Approximate values from a learned model for known or invented materials:

Within ML-r²SCAN+U, CuPtCrO3 [P1] is found to have a lead of parallel spins over the best other order of -22 meV per magnetic atom.